| compound | space group | functional | predicted Eg [eV] |
|---|---|---|---|
| triclinic RbSbO5H4 | #2 | ML-G0W0 with spin-orbit coupling | 6.73 |
| orthorhombic CdAgNa2F8 | #65 | ML-hybrid DFT (HSE06) | 2.36 |
| tetragonal ZnLi4Ge2Se2S4O | #82 | an ML model of an optimally tuned hybrid with spin-orbit coupling | 4.31 |
| trigonal Be2FrNa3F8 | #164 | ML-hybrid DFT (HSE06) | 8.59 |
| monoclinic TlGe2PH4Cl6 | #4 | ML-hybrid DFT (HSE06) | 3.97 |
| monoclinic Ag2YO3 | #12 | ML-hybrid DFT (HSE06) | 0.61 |
| rhombohedral NaGeO4H3 | #148 | ML-hybrid DFT (HSE06) | 5.91 |
| hexagonal SnBaSeS | #186 | ML-hybrid DFT (HSE06) | 1.17 |
| triclinic Ta12Lu4O35S | #1 | ML-hybrid DFT (HSE06) | 3.38 |
| tetragonal InSc2Ba3NaP2O5 | #119 | ML-hybrid DFT (HSE06) | 2.11 |
| orthorhombic WKAg2O3F3 | #42 | ML-hybrid DFT (HSE06) | 3.58 |
| SrBeO2 | R-3c | ML-hybrid DFT (HSE06) | 5.31 |